At the ML-r2SCAN+U level, O35P6Sn4V8 in Fddd, No. 70 shows a me* of 14.1 m0.
At the ML-r2SCAN+U level, N7(PO4)6 in P-1 shows a me* of 31 m0.